Output of a DFT surrogate for possibly hypothetical materials (not simulated directly):

Calculations on La2InN (Cmcm, #63) with ML-r2SCAN yield a ⟨ε_2^inter⟩ (800–2500 nm) of 21.0. Calculations on Ba5Ca5Ag2Au8 (P4/mmm, #123) with ML-r2SCAN yield a ⟨ε_2^inter⟩ (800–2500 nm) of 19.7. With ML-r2SCAN, we obtain for SrCa3In2Au5 (Amm2) a ⟨ε_2^inter⟩ (800–2500 nm) of 36.6. Calculations on SrScIn2 (Pmma, #51) with ML-r2SCAN yield a ⟨ε_2^inter⟩ (800–2500 nm) of 26.4. Calculations on Mg5AgZn4 (P4/mmm, #123) with ML-r2SCAN yield a ⟨ε_2^inter⟩ (800–2500 nm) of 58.9. With ML-r2SCAN, we obtain for NdCoSb2 (P4/nmm, #129) a ⟨ε_2^inter⟩ (800–2500 nm) of 30.7. Calculations on SnZnAl2 (I4/mmm, #139) with ML-r2SCAN yield a ⟨ε_2^inter⟩ (800–2500 nm) of 73.2. With ML-r2SCAN, we obtain for LiCa2ZnSn2Pd2 (P-4m2, #115) a ⟨ε_2^inter⟩ (800–2500 nm) of 22.5.